Predictions of a model fitted to DFT for known or invented materials

Ru5As (P-62m) by ML-r2SCAN → formation energy 0.1 eV per atom
BaCu3Se6 (Cmm2) by ML-r2SCAN+rVV10 → formation energy -0.5 eV per atom
Au2In5Al5Y12 (R-3m, no. 166) by ML-r2SCAN → formation energy -0.6 eV per atom
CsC4 (Pmma, no. 51) by ML-r2SCAN+rVV10 → formation energy 0.0 eV per atom